Estimates for ideal, clean interfaces

P-6m2 LiPd(10-10) on P63/mmc TiSe(10-10) was studied in ML-predicted r2SCAN+rVV10, where its ideal work of separation equals 1.81 J/m2.
Within ML-predicted r2SCAN+rVV10, P63/mmc Cr2AlC(0001) on Pm-3m KNiF3(100) (remark: this method failed a lab check: work of separation) is found to have an ideal work of separation of 1.01 J/m2.
hexagonal Zr5Si3(10-11)/L12 PaIr3(110) was studied in ML-predicted r2SCAN+rVV10, where its ideal work of separation equals 5.02 J/m2.
Within ML-predicted r2SCAN+rVV10, the interface between Sc(0001) and Y-ended YB2(11−21) (aluminium diboride type) (remark: this method has passed no lab check, and failed one on pairs that react) is found to have an ideal work of separation of 2.07 J/m2.
hexagonal MoP(0001)/tetragonal PbClF(001) was studied in ML-predicted r2SCAN+rVV10 (remark: this method failed a lab check: work of separation), where its ideal work of separation equals 1.31 J/m2.
Within ML-predicted r2SCAN+rVV10, antifluorite Rh2P(100)/orthorhombic Sr2Nb2O7(010) (remark: this method failed a lab check: work of separation) is found to have an ideal work of separation of 1.18 J/m2.
rhombohedral PdCoO2(0001)/rhombohedral KYS2(10-14) was studied in ML-predicted r2SCAN+rVV10 (remark: this method failed a lab check: work of separation), where its ideal work of separation equals 1.89 J/m2.
R-3m Sb(0001) on P63/mmc Pt2B(10-10) was studied in ML-predicted r2SCAN+rVV10, where its ideal work of separation equals 1.24 J/m2.
cubic ScS(100)/rhombohedral TlSbTe2(11-20) was studied in ML-predicted r2SCAN+rVV10 (remark: this method failed a lab check: work of separation), where its ideal work of separation equals 0.57 J/m2.
Within ML-predicted r2SCAN+rVV10, the interface between La(001) and TaN-ended TaN(10−11) (tungsten carbide structure) (remark: this method has passed no lab check, and failed one on pairs that react) is found to have an ideal work of separation of 3.01 J/m2.
orthorhombic LaGaO3(110)/cubic SrTe(100) was studied in ML-predicted r2SCAN+rVV10, where its ideal work of separation equals 0.69 J/m2.
cubic GeTe(100)/B1 KI(110) was studied in ML-predicted r2SCAN+rVV10, where its ideal work of separation equals 0.24 J/m2.
cubic YMg(111)/rhombohedral Al2O3(0001) was studied in ML-predicted r2SCAN+rVV10 (remark: this method failed a lab check: work of separation), where its ideal work of separation equals 2.29 J/m2.
CsCl-type TiTc(110)/tetragonal MoO2(100) was studied in ML-predicted r2SCAN+rVV10, where its ideal work of separation equals 3.5 J/m2.
α-V3S(101)/body-centered cubic Nb(111) was studied in ML-predicted r2SCAN+rVV10, where its ideal work of separation equals 3.94 J/m2.
Within ML-predicted r2SCAN+rVV10, the interface between Na(110) and Ta3N5(110) (pseudobrookite type) (remark: this method failed its lab check) is found to have an ideal work of separation of 1.04 J/m2.
Within ML-predicted r2SCAN+rVV10, CsCl-type HoRh(110)/orthorhombic Ag2BaSnS4(001) (remark: this method failed a lab check: work of separation) is found to have an ideal work of separation of 1.99 J/m2.
CsCl-type VTc(100)/cubic Laves phase LuIr2(111) was studied in ML-predicted r2SCAN+rVV10, where its ideal work of separation equals 5.19 J/m2.
Within ML-predicted r2SCAN+rVV10, tetragonal YB4(100)/tetragonal TiAl(001) is found to have an ideal work of separation of 3.15 J/m2.
P4/mmm TiAl(001) on Im-3m Na(111) was studied in ML-predicted r2SCAN+rVV10, where its ideal work of separation equals 1.1 J/m2.
Within ML-predicted r2SCAN+rVV10, tetragonal BaNb4O6(001)/hexagonal YGa2(10-11) is found to have an ideal work of separation of 1.5 J/m2.
Within ML-predicted r2SCAN+rVV10, orthorhombic Fe3Al2Si4(010)/orthorhombic FeAl6(100) is found to have an ideal work of separation of 2.89 J/m2.
Within ML-predicted r2SCAN+rVV10, tetragonal Y2BiO2(101)/orthorhombic ZrTe5(010) is found to have an ideal work of separation of 0.65 J/m2.
cubic ScSe(100)/cubic PbSe(111) was studied in ML-predicted r2SCAN+rVV10 (remark: this method failed a lab check: work of separation), where its ideal work of separation equals 0.44 J/m2.
Within ML-predicted r2SCAN+rVV10, tetragonal Pd4S(110)/orthorhombic PtGe(011) is found to have an ideal work of separation of 3.17 J/m2.
tetragonal Nb3B2(100)/rhombohedral AgScO2(01-12) was studied in ML-predicted r2SCAN+rVV10 (remark: this method failed a lab check: work of separation), where its ideal work of separation equals 3.04 J/m2.
Fm-3m MgS(100) on Pnma GeSe(100) was studied in ML-predicted r2SCAN+rVV10, where its ideal work of separation equals 0.38 J/m2.
Within ML-predicted r2SCAN+rVV10, cubic Laves phase MgCu2(110)/cubic PbF2(110) (remark: this method failed a lab check: work of separation) is found to have an ideal work of separation of 1.23 J/m2.
MAX-phase Ti2GaN(0001)/tetragonal MoO2(001) was studied in ML-predicted r2SCAN+rVV10, where its ideal work of separation equals 3.92 J/m2.
Within ML-predicted r2SCAN+rVV10, orthorhombic Sr2SnS4(100)/cubic CdSe(110) is found to have an ideal work of separation of 0.77 J/m2.
Within ML-predicted r2SCAN+rVV10, P63/mcm Zr5Si3(10-10) on Pm-3m RbAu(110) (remark: this method failed a lab check: work of separation) is found to have an ideal work of separation of 1.62 J/m2.
Within ML-predicted r2SCAN+rVV10, hexagonal BN(0001)/rhombohedral YOF(01-12) is found to have an ideal work of separation of 0.32 J/m2.